Within ML-r2SCAN, monoclinic Cu10Ni2AsPO17 (space group Cm, monoclinic) is found to have a mh of 6 mₑ. monoclinic RbTlSnO2S (space group C2/m, monoclinic) was studied in ML-r²SCAN+rVV10, where its mh equals 1.5 mₑ.